Crystal & Symmetry & Functional & Hole effective mass [m_e] \\
\hline
tetragonal C24H28LiN8TbSe4 & I-4 & ML-r2SCAN+rVV10 & 7.2 \\